Machine-learning estimates, not calculations

The Li-Cr pair (Li_i–Cr_i) in α-quartz germanium oxide was studied in ML-predicted HSE06 (remark: shallow levels aren't counted), where its ε(2+/3+) − E_v equals 2.41 eV.

Within estimated HSE06, Mg on Mo's site next to Y on Mo's site in 2H-MoS2 [P63/mmc] (remark: shallow levels aren't counted) is found to have an ε(3-/2-) − E_v of 1.41 eV.

Within ML-predicted HSE06, the Co-Ge pair (Co_i–Ge_Al) in aluminium nitride (remark: shallow levels aren't counted) is found to have an ε(2+/3+) − E_v of 0.95 eV.

The Mn-W pair (Mn_i–W_Hf) in hafnium dioxide [Pca21] was studied in ML-HSE06 (remark: shallow levels aren't counted), where its ε(7-/5-) − E_v equals 5.93 eV.

The N-Sn pair (N_i–Sn_Ga) in beta-gallia [C2/m] was studied in ML-estimated HSE06 (remark: shallow levels aren't counted), where its ε(2+/3+) − E_v equals 0.86 eV.

Within surrogate HSE06, Te on Si's site next to interstitial Na in diamond cubic Si [Fd-3m] (remark: shallow levels aren't counted) is found to have an ε(+/2+) − E_v of 0.36 eV.

The Na-P pair (Na_i–P_O) in quartz (silicon dioxide) [P3221] was studied in estimated HSE06 (remark: shallow levels aren't counted), where its ε(2-/0) − E_v equals 7.35 eV.

Within ML-HSE06, the Na-O pair (Na_i–O_C) in carbon [Fd-3m] (remark: shallow levels aren't counted) is found to have an ε(-/0) − E_v of 3.38 eV.

Within ML-estimated HSE06, the Zn-Na pair (ZnCa–NaCa) in calcium difluoride [Fm-3m] (remark: shallow levels aren't counted) is found to have an ε(0/+) − E_v of 1.08 eV.

Within ML-HSE06, the W-Hf pair (WAl–HfAl) in theta-aluminium oxide (remark: shallow levels aren't counted) is found to have an ε(0/+) − E_v of 4.98 eV.

The F-C pair (F_i–C_Ga) in gallium(III) nitride was studied in surrogate HSE06 (remark: shallow levels aren't counted), where its ε(+/2+) − E_v equals 0.46 eV.

Mo on Zn's site next to interstitial Cr in wurtzite ZnO [P63mc] was studied in ML-estimated HSE06 (remark: shallow levels aren't counted), where its ε(2+/3+) − E_v equals 0.91 eV.

Within estimated HSE06, the I-As pair (IO–AsO) in bromellite (beryllia) (remark: shallow levels aren't counted) is found to have an ε(2+/3+) − E_v of 0.86 eV.

Within surrogate HSE06, the S-C pair (SO–CZr) in monoclinic zirconium oxide [P21/c] (remark: shallow levels aren't counted) is found to have an ε(4+/6+) − E_v of 0.81 eV.

Within ML-predicted HSE06, the Ta-O pair (TaHf–OZr) in ordered Hf0.5Zr0.5O2 [Pc] (alloy in an ordered configuration) (remark: shallow levels aren't counted) is found to have an ε(3-/2-) − E_v of 4.03 eV.

Within ML-estimated HSE06, the vacancy-Se pair (VGa–SeP) in gallium(III) phosphide (remark: shallow levels aren't counted) is found to have an ε(0/+) − E_v of 0.04 eV.

Fe on Mg's site next to interstitial H in MgO [Fm-3m] was studied in ML-predicted HSE06 (remark: shallow levels aren't counted), where its ε(2+/3+) − E_v equals 0.08 eV.

The Co-Ca pair (Co_i–Ca_In) in indium(III) phosphide was studied in ML-estimated HSE06 (remark: shallow levels aren't counted), where its ε(0/+) − E_v equals 0.61 eV.

Within surrogate HSE06, the C-Ti pair (C_i–Ti_Si) in 4H-carborundum (remark: shallow levels aren't counted) is found to have an ε(-/0) − E_v of 2.22 eV.

The Zn-Mo pair (ZnTi–MoTi) in anatase titania was studied in estimated HSE06 (remark: shallow levels aren't counted), where its ε(0/2+) − E_v equals 0.97 eV.

Within surrogate HSE06, Be on Si's site next to Nb on Si's site in HfSiO4 [I41/amd] (remark: shallow levels aren't counted) is found to have an ε(3-/2-) − E_v of 6.28 eV.

The Zn-B pair (ZnGa–BIn) in indium gallium zinc oxide [P2/m] (alloy in an ordered configuration) was studied in ML-estimated HSE06 (remark: shallow levels aren't counted), where its ε(0/+) − E_v equals 0.37 eV.

Within ML-estimated HSE06, Mn on La's site next to Ta on La's site in hexagonal La2O3 [P-3m1] (remark: shallow levels aren't counted) is found to have an ε(3+/4+) − E_v of 0.58 eV.

The Fe-Be pair (Fe_i–Be_B) in h-boron nitride [P63/mmc] was studied in ML-HSE06 (remark: shallow levels aren't counted), where its ε(0/+) − E_v equals 2.21 eV.

Within estimated HSE06, Li on W's site next to interstitial Fe in 2H-WS2 [P63/mmc] (remark: shallow levels aren't counted) is found to have an ε(-/0) − E_v of 0.32 eV.

Within ML-HSE06, the Nb-Cl pair (NbLa–ClO) in rhombohedral perovskite lanthanum aluminum oxide (remark: shallow levels aren't counted) is found to have an ε(2+/3+) − E_v of 2.93 eV.